Estimates, from a fitted model

For each compound: ML-estimated band gap [electronvolts]; ML-estimated enthalpy of formation [eV atom⁻¹]; ML-estimated bulk modulus [GPa]
Cr3Ga3K2Nd2Se13: 1.3 -1.14 37.8
Zn0.77S0.7In0.3As0.23: 2.0 -0.74 64
SiSbS3: 1.9 -0.55 23.6
In0.9Au0.1Cl: 2.1 -0.91 19.8
CdTe4Y2: 1.2 -1.30 45.2
Fe2H2O9Re2: 1.4 -1.53 61
Ga38O58Zn: 5.0 -2.26 191
ClHgI: 3.1 -0.53 13.3